# Output of a DFT surrogate for materials that may not exist

[ML-DFT-PBEsol] BBeNTi in P-3m1, #164: resistivity ρ at 300 K = 25.4 uOhm cm
[ML-DFT (r2SCAN)] CoMn₃Se₄ in P-43m, #215: estimated bandgap energy = 0.50 eV
[ML-DFT (r2SCAN)] La₆Mg₂₃Ru in Fm-3m, #225, (110) surface: surface formation energy = 0.87 J/m2
[ML-DFT (r2SCAN)] CsLuScThTe2 in P4mm, (001) surface: surface formation energy = 0.19 J/m2
[ML-r²SCAN+rVV10] Te₄VW in Cm, #8: free-carrier plasma frequency = 1.68 eV
[ML-r²SCAN+D4] Sc2CI2 in R-3m: bulk modulus B_0 = 37.3 GPa
[ML-r²SCAN+rVV10] Fm-3m RbI(100) on P4/nmm LaSF(001) (remark: this method failed a lab check): work of separation per unit area = 0.34 J/m2
[ML-DFT (r2SCAN)] B₁₀Rh₁₄Sr₅ in Fmmm, #69: modulus of elasticity in shear = 95 GPa
[ML-DFT (r2SCAN)] Tl5GaS4 in Pmmn, (201) surface: E_ad of O using r²SCAN = 1.63 eV
[ML-r²SCAN with HSE06 band edges] LaIr2 on H-terminated diamond(001) (remark: this method failed a lab check): electron injection barrier = 3.37 eV
[ML-DFT (r2SCAN)] amorphous Al55Sc22Ta19Si4 oxide (remark: a learned potential made the glass): estimated bandgap energy with band tails included = 4.00 eV
[an ML model of a learned potential] melt-quenched amorphous Si–Sb–Te–Se (10 at.% Si, 8 at.% Sb, 59 at.% Te and 23 at.% Se): density = 5.05 g/cm³